## Rh3LaBP (Cmcm, no. 63)
ML-DFT (r2SCAN) results
sunlight absorbed by an opaque piece: 51 %